Machine-learning estimates, not calculations

Diffusing Te interstitials with charge +6 in HfO2 (polar orthorhombic) was studied in surrogate r2SCAN, where its activation energy for migration equals 2.79 eV.

Nb on La moving with a neighbouring V_La, q = -2 in La2O3 [P-3m1] (hexagonal) was studied in surrogate r2SCAN, where its migration enthalpy equals 2.37 eV.

Within ML-estimated r2SCAN, the N_Si-V_Si pair with charge -1 in SiC [P63mc] (4H) is found to have a kinetic barrier to long-range diffusion of 6.31 eV.

Interstitial Ge with charge +2 in BAs [F-43m] (zinc-blende) was studied in ML-estimated r2SCAN, where its energy barrier for diffusion (excluding formation) equals 2.02 eV.

Within ML-r2SCAN, interstitial tantalum diffusion in MoS2 [P63/mmc] (bulk 2H, charge +2) is found to have a diffusion barrier of 1.51 eV.

Within surrogate r2SCAN, interstitial Cr, q = +2 in ZnO [P63mc] (wurtzite) is found to have an energy barrier for diffusion (excluding formation) of 0.92 eV.

Interstitially diffusing As [-1] in Cu2O [Pn-3m] (cuprite) was studied in ML-predicted HSE06, where its long-range migration barrier equals 0.7 eV.

Ag_i in the 0 charge state in LiTaO3 (rhombohedral) was studied in surrogate r2SCAN, where its migration energy equals 1.25 eV.